# Learned estimates of DFT results for real and hypothetical materials

[ML-QSGW] Mg2Sn [Fm-3m]: predicted bandgap energy = 0.43 eV
[ML-r2SCAN meta-GGA] AuMoB3 [P2_1/m], Au/Mo site exchange, charge: 0: formation energy of a close antisite pair = 3.37 eV
[an ML model of a dielectric-dependent hybrid + spin-orbit coupling] K0.5Ag0.5SbO3/K0.5Ag0.5Nb0.75Sb0.25O3 on SrTiO3(001) (remark: this method failed a lab check): valence band step from the second layer to the first layer = 0.27 eV
[ML-r2SCAN meta-GGA] Sr2Co12Si7 [P-6]: shear modulus = 80 GPa